# Values estimated by a neural network for materials that may not exist

[ML-r²SCAN] Ra7MgTi8O24 [I4mm], neutral Ti vacancy, Ti-rich: unrelaxed formation energy = 17 eV
[ML-r²SCAN] Pa4O5 [P42/nmc], neutral O vacancy, O-rich: unrelaxed formation energy = 7 eV
[ML-r²SCAN] Mn4Ga11 [P63/mcm], neutral Ga vacancy, Ga-rich: unrelaxed formation energy = 0.9 eV
[ML-r²SCAN] AlO(OLi) [Pnma], neutral Al vacancy, Al-rich: unrelaxed formation energy = 15 eV
[ML-r²SCAN] SrTiTl4SnO7 [Pnma], neutral O vacancy, O-rich: unrelaxed formation energy = 4.1 eV
[ML-r²SCAN] GaGe [Fd-3m], neutral Ga vacancy, Ga-rich: unrelaxed formation energy = 1.4 eV
[ML-r²SCAN] Sc6Pd5Sb [Cmmm], neutral Pd vacancy, Pd-rich: unrelaxed formation energy = 1.9 eV
[ML-r²SCAN] SnZrO3 [Pbam], neutral O vacancy, O-rich: unrelaxed formation energy = 6 eV
[ML-r²SCAN] ErCoGa2 [Cmcm], neutral Ga vacancy, Ga-rich: unrelaxed formation energy = 2.3 eV
[ML-r²SCAN] NaZn2Ge2 [I4/mmm], neutral Ge vacancy, Ge-rich: unrelaxed formation energy = 1.1 eV
[ML-r2SCAN+rVV10] Tl2Se3 [C2/m], neutral Se vacancy, Se-rich: unrelaxed formation energy = 1.4 eV
[ML-r2SCAN+rVV10] SiAsS3 [P-31m], neutral S vacancy, S-rich: unrelaxed formation energy = 2.5 eV
[ML-r²SCAN] LaCuSbO [P4/nmm], neutral Cu vacancy, Cu-rich: unrelaxed formation energy = 0.6 eV
[ML-r²SCAN] NiS3B4 [P21/m], neutral B vacancy, B-rich: unrelaxed formation energy = 1.4 eV
[ML-r²SCAN] InAl3As4 [P-43m], neutral Al vacancy, Al-rich: unrelaxed formation energy = 4.7 eV
[ML-r²SCAN] LaPdGe3 [I4mm], neutral Pd vacancy, Pd-rich: unrelaxed formation energy = 2.2 eV
[ML-r²SCAN] Sc6SbS5 [C2/m], neutral S vacancy, S-rich: unrelaxed formation energy = 4.4 eV
[ML-r2SCAN+U] CeYbSi2O7 [C2], neutral Si vacancy, Si-rich: unrelaxed formation energy = 15 eV
[ML-r²SCAN] La3Mn4Ag4 [Fd-3m], neutral Mn vacancy, Mn-rich: unrelaxed formation energy = 1.0 eV
[ML-r²SCAN] BaPdNi [P213], neutral Pd vacancy, Pd-rich: unrelaxed formation energy = 1.5 eV
[ML-r²SCAN] K2MoO3(SO4) [Cc], neutral S vacancy, S-rich: unrelaxed formation energy = 14 eV
[ML-r²SCAN] YOF [P4/nmm], neutral F vacancy, F-rich: unrelaxed formation energy = 7 eV
[ML-r²SCAN] TaGa2Ge2 [P-3m1], neutral Ta vacancy, Ta-rich: unrelaxed formation energy = 1.6 eV
[ML-r²SCAN] Ba2La3Sn10Pd5 [Immm], neutral La vacancy, La-rich: unrelaxed formation energy = 4.2 eV
[ML-r²SCAN] Hf6CoIn2 [P-62m], neutral Co vacancy, Co-rich: unrelaxed formation energy = 1.8 eV
[ML-r²SCAN] SrGa2Si2 [P-3m1], neutral Ga vacancy, Ga-rich: unrelaxed formation energy = 1.9 eV
[ML-r²SCAN] ZnCo2O4 [Imma], neutral Co vacancy, Co-rich: unrelaxed formation energy = 6 eV
[ML-r2SCAN+rVV10] EuCo2P2 [I4/mmm], neutral P vacancy, P-rich: unrelaxed formation energy = 3.4 eV
[ML-r2SCAN+rVV10] In3NbS6 [P1], neutral S vacancy, S-rich: unrelaxed formation energy = 2.7 eV
[ML-r²SCAN] HfRuNiSn [F-43m], neutral Sn vacancy, Sn-rich: unrelaxed formation energy = 3.3 eV
[ML-r²SCAN] Y3Ta2AlFe2Ge5 [Cmc21], neutral Ta vacancy, Ta-rich: unrelaxed formation energy = 2.5 eV
[ML-r²SCAN] SrCuAs2O7 [P21/c], neutral As vacancy, As-rich: unrelaxed formation energy = 12 eV